Properties predicted by machine learning (not calculations):

[ML-HSE06] Rb3UPu2S6 (C2/m): estimated band-gap energy = 0.6 eV
[ML-HSE06] Hg4Bi3SbBr12Cl4 (P-1): estimated band-gap energy = 2.9 eV